Rough figures, taken from calculations and perturbed at random

[approximate HSE06] monoclinic HfO2 (P21/c), nearest-neighbour configuration of a single Sn atom replacing Hf and the Ba-on-Hf substitution: binding energy (positive if they attract) (Ba_Hf(-1) + Sn_Hf(0) → Ba_Hf–Sn_Hf(-1)) = 0.3 eV
[approximate HSE06] bulk hexagonal BN, Mg on B's site next to a vacancy of B (remark: Mg_B–v_B(-3) may not be converged; Mg_B–v_B(-4) may not be converged; Mg_B–v_B can rearrange into a lower defect): CBM-referenced depth of ε(-3/-4) = -0.19 eV